Estimates, from a fitted model

Table. ML-estimated elastic constant C44 [gigapascals].
LaGe₂ 22.1
Cd₂AlK₃F₁₀ 18.8
Ba₂SF₁₀ 9.4
Li₀.₇In₁.₃ 19.7
Ca3H2 18.0
Sn₄Ba₁₅ 10.0
CuFeNdSrO₅ 57
Cu₃In 61
P₀.₂₁As₀.₇₉I₃ 7.3
MoSiMn 138
O3Ga 60
Co₀.₉₆Ni₀.₀₄Si₂ 99
HgTe₀.₀₃Se₀.₉₇ 20.9
TiNbMo (Im-3m) 44.1
Nb₀.₅₃Co₂.₄₇ 97
Mo₂Sc 54